Neural-network predictions for real and hypothetical materials:

Compound	Space group	Case	Method	Remark	Result
iron chromium silicide Fe$_{5}$CrSi$_{4}$	P2$_{1}$2$_{1}$2$_{1}$, #19	-	ML-r²SCAN	-	shear modulus 114 GPa
amorphous Te-Ge-Se (25 at.% Ge and 7 at.% Se, balance Te)	-	-	ML-r2SCAN+D3	a learned potential made the glass	formation energy 0.05 eV/atom
amorphous Sb-H-N (32 at.% H and 5 at.% N, balance Sb, density 1.725 g/cm³)	-	-	ML-r2SCAN+rVV10	a learned potential made the glass	formation energy 0.05 eV/atom
YInGeSe4	P21	Ge vacancy, in the growth that favours it most	ML-r2SCAN+rVV10 with HSE06 band edges	further charges may be stable	formation energy with Fermi level in mid gap 1.16 eV
K5LuSi2PtO10	P-1	-	ML-r²SCAN	-	formation energy -2.40 eV/atom
ZrTe$_{2}$ contact to single-layer α-In$_{2}$Se$_{3}$ (octahedral In down)	-	-	ML-r2SCAN+rVV10	-	unrelaxed work of separation 0.28 J/m²
bismuth selenide Bi$_{2}$Se$_{3}$	C2/m, #12	F substitutional on Se (F$_{Se}$), in the growth that favours it most	ML-r2SCAN+rVV10 with HSE06 band edges	further charges may be stable	formation energy with Fermi level in mid gap 0.33 eV
amorphous AlSiBZrON (19.4 at.% Al, 9.7 at.% Si, 7.6 at.% B, 5.5 at.% Zr, 31.8 at.% O and 26 at.% N)	-	-	ML-r2SCAN+rVV10	a learned potential made the glass	formation energy -2.21 eV/atom